# Surrogate-model predictions for materials that may not exist (not first-principles results)

[ML-r²SCAN, averaged at 300 K, over all directions] CuGa3O6 (Cm): mean hole effective mass mh* = 3.6 m_e
[ML-r²SCAN+rVV10] Sr3PBrCl2 (P4/mmm): effective mass of holes = 0.66 m_e
[ML-r²SCAN+rVV10] Tl2RbNbS4 (Fddd): effective mass of holes = 1.05 m_e
[ML-r²SCAN+rVV10] BiYRb2Se4 (P2/m): effective mass of holes = 0.85 m_e
[ML-r²SCAN+rVV10] TaCaKS4 (P21/m): effective mass of holes = 1.35 m_e
[ML-r²SCAN+rVV10] As4O5 (P21/m): effective mass of holes = 2.05 m_e
[ML-r²SCAN+U] Nb6Fe4Ba3O24 (P-1): effective mass of holes = 16.3 m_e
[ML-r²SCAN+rVV10] U2Sr3BaRb6S12 (I4): effective mass of holes = 24.0 m_e
[ML-r²SCAN+rVV10] C6H16F4Br2Si (P21): effective mass of holes = 11.3 m_e
[ML-r²SCAN+rVV10] K2Rb3CsSb2 (P3m1): effective mass of holes = 2.93 m_e
[ML-r²SCAN+rVV10] Cs3Sm3Ge7Se6S14 (P21): effective mass of holes = 3.4 m_e
[ML-r2SCAN] WLiCsO4 (Cc): effective mass of holes = 8.7 m_e
[ML-r²SCAN+rVV10] In2CsAsSe2 (P-4m2): effective mass of holes = 0.74 m_e
[ML-r²SCAN+U] BaLaFeRuO6 (Pc): effective mass of holes = 3.9 m_e
[ML-r²SCAN+rVV10] C13H10FNO4Se (Pc): effective mass of holes = 8.2 m_e
[ML-r2SCAN] CuNaK6O6 (P-1): effective mass of holes = 16.2 m_e
[ML-r²SCAN+rVV10] Cs2SI2Cl4 (I4/m): effective mass of holes = 1.36 m_e
[ML-r²SCAN+U] KLi8Co5CuSi5O20 (C2/c): effective mass of holes = 17.5 m_e
[ML-r²SCAN+U] Li2SrAt4 (Imma): effective mass of holes = 1.17 m_e
[ML-r²SCAN+rVV10] MgCs2Br4 (Pnma): effective mass of holes = 2.65 m_e
[ML-r2SCAN] Pb4Ge3TiO12 (Pm): effective mass of holes = 1.19 m_e
[ML-r2SCAN] NbCeN3 (P21/m): effective mass of holes = 1.45 m_e
[ML-r²SCAN+rVV10] MoOsTe2Se2 (P3m1): effective mass of holes = 1.01 m_e
[ML-r²SCAN+U] V2Sn3O7 (Cmc21): effective mass of holes = 2.77 m_e